Calculated results with some random noise added

A Sn–C defect pair (Sn_Hf–C_O) in monoclinic HfO₂ was studied in approximate HSE06 hybrid DFT, where its transition level above valence band (+4/+2) equals 2.43 eV.
A N–Mg defect pair (N_C–Mg_Si) in 4H-SiC was studied in approximate HSE06 hybrid DFT, where its binding energy (positive if they attract) (Mg_Si(-1) + N_C(+1) → Mg_Si–N_C(0)) equals 1.67 eV.